Machine-learning estimates, not calculations

LiPd (0001) (P6̄m2)/Ti₂AlC (0001) (P6₃/mmc) stack by surrogate r2SCAN+rVV10 -> work of separation 4.38 J m⁻²
Fm-3m TaC(100) on I-4 ZnIn2Te4(001) by surrogate r2SCAN+rVV10 (remark: this method failed a lab check: work of separation) -> work of separation 1.1 J m⁻²
Pm-3m HoTl(100) on Fm-3m HfB12(100) by surrogate r2SCAN+rVV10 -> work of separation 3.97 J m⁻²
I4/mcm Zr2Si(001) on P63/mmc Mg(0001) by surrogate r2SCAN+rVV10 -> work of separation 2.16 J m⁻²
NiGe (001) (Pnma)/Sb (0001) (R3̄m) stack by surrogate r2SCAN+rVV10 -> work of separation 0.92 J m⁻²
SrZrO₃ (001) (Pnma)/Bi₂Al₄O₉ (100) (Pbam) stack by surrogate r2SCAN+rVV10 -> work of separation 0.89 J m⁻²
Fm-3m Rh(110) on P41212 TeO2(110) by surrogate r2SCAN+rVV10 (remark: this method failed a lab check: work of separation) -> work of separation 1.99 J m⁻²
PtSn₂ (111) (Fm3̄m)/FeBO₃ (0001) (R3̄c) stack by surrogate r2SCAN+rVV10 (remark: this method failed a lab check: work of separation) -> work of separation 1.07 J m⁻²
Ti₆Ge₅ (010) (Ibam)/PbTi₃O₇ (100) (P2₁/m) stack by surrogate r2SCAN+rVV10 (remark: this method failed a lab check: work of separation) -> work of separation 1.42 J m⁻²
Pd (110) (Fm3̄m)/SrBiO₃ (010) (P2₁/c) stack by surrogate r2SCAN+rVV10 (remark: this method failed a lab check: work of separation) -> work of separation 1.8 J m⁻²
ScRh₃ (100) (Pm3̄m)/MnAl (001) (P4/mmm) stack by surrogate r2SCAN+rVV10 -> work of separation 5.71 J m⁻²
Ag₂F (101̄0) (P3̄m1)/BaZnO₂ (101̄0) (P3₁21) stack by surrogate r2SCAN+rVV10 (remark: this method failed a lab check: work of separation) -> work of separation 1.54 J m⁻²